Estimates for ideal, clean interfaces

a tetragonal CuAu (001)/orthorhombic TaNi3 (010) junction was studied in surrogate r²SCAN+rVV10, where its W_sep equals 4.26 J/m^2.

Within surrogate r²SCAN+rVV10, a cubic TiN (100)/monoclinic Ga4GeO8 (001) junction (remark: this method failed a lab check: work of separation) is found to have a W_sep of 1.69 J/m^2.

Fd-3m Ti2C(111) on P-3m1 SnS2(0001) was studied in surrogate r²SCAN+rVV10 (remark: this method failed a lab check: work of separation), where its W_sep equals 4.15 J/m^2.

Within surrogate r²SCAN+rVV10, a tetragonal ZnGa2Te4 (100)/tetragonal GeO2 (110) junction is found to have a W_sep of 0.23 J/m^2.

Within surrogate r²SCAN+rVV10, Immm Li2PdO2(011) on P-3m1 Cs2PtC2(10-10) is found to have a W_sep of 0.33 J/m^2.

Ce(001) on AlF3(01−12) (rhombohedral trifluoride structure) was studied in surrogate r²SCAN+rVV10 (remark: this method failed a lab check: a work of adhesion's change between two substrates), where its W_sep equals 1 J/m^2.

a rock-salt LiF (100)/spinel Co3O4 (100) junction was studied in surrogate r²SCAN+rVV10, where its W_sep equals 0.9 J/m^2.

a monoclinic Ga4GeO8 (001)/cubic CdS (110) junction was studied in surrogate r²SCAN+rVV10, where its W_sep equals 0.49 J/m^2.

a trigonal PtSe2 (0001)/PbFCl-type BaHBr (001) junction was studied in surrogate r²SCAN+rVV10 (remark: this method failed a lab check: work of separation), where its W_sep equals 0.29 J/m^2.

Within surrogate r²SCAN+rVV10, a monoclinic BiVO4 (010)/α-ZnAl2S4 (100) junction is found to have a W_sep of 0.8 J/m^2.

a fcc Pt (110)/orthorhombic CaBr2 (010) junction was studied in surrogate r²SCAN+rVV10 (remark: this method failed a lab check: work of separation), where its W_sep equals 0.92 J/m^2.

Within surrogate r²SCAN+rVV10, an orthorhombic Ag5SbS4 (010)/rhombohedral Sr2NBr (10-14) junction is found to have a W_sep of 0.53 J/m^2.